Crystal & Theory & Remark & W$_{sep}$ [J/m²] \\
\hline
C2/m NbSb2(10-1) on Im-3m W(111), fit 3 & ML-r2SCAN+rVV10 & this method failed a lab check & 2.79 \\
rutile IrO$_2$(101)/cubic TiRu(100) interface & ML-r2SCAN+rVV10 & this method failed a lab check & 5.43 \\
orthorhombic Ag$_2$SiO$_3$(001)/rhombohedral Sb$_2$Te$_3$(0001) interface & ML-r2SCAN+rVV10 & this method failed a lab check & 0.72 \\
hexagonal Be(0001)/cubic CoSi(100) interface & ML-r2SCAN+rVV10 & this method failed a lab check & 3.03 \\
Pm-3m PrHg(110) on P-3m1 CaMg2N2(0001) & ML-r2SCAN+rVV10 & this method failed a lab check & 1.02 \\
P4/nmm PbClF(001) on Pm-3m SrTiO3(100), fit 2 & ML-r2SCAN+rVV10 & this method failed a lab check & 0.53 \\
rhombohedral CrI$_3$(0001)/rock-salt PbPo(111) interface & ML-r2SCAN+rVV10 & this method failed a lab check & 0.25 \\
C15 YRh$_2$(111)/monoclinic CuAl(10$\bar{1}$) interface & ML-r2SCAN+rVV10 & this method failed a lab check & 3.74 \\
Fm-3m Pt(100) on Amm2 KNbO3(010) & ML-r2SCAN+rVV10 & this method failed a lab check & 1.10 \\
orthorhombic Ag$_3$PS$_4$(110)/cubic TaN(100) interface & ML-r2SCAN+rVV10 & this method failed a lab check & 1.18 \\
fcc Ag(100)/rhombohedral Ga$_2$O$_3$(0001) interface & ML-r2SCAN+rVV10 & this method failed a lab check & 1.16 \\
orthorhombic ScGe(111)/chalcopyrite-type CuPN$_2$(101) interface & ML-r2SCAN+rVV10 & this method failed a lab check & 2.50 \\